Predictions of a model fitted to DFT:

compound	theory	remark	formation energy relative to the pure elements [eV per atom]
silicon bismuth oxide glass (Bi/(Si+Bi) = 0.42)	ML-r2SCAN+rVV10	a learned potential made the glass	-2.35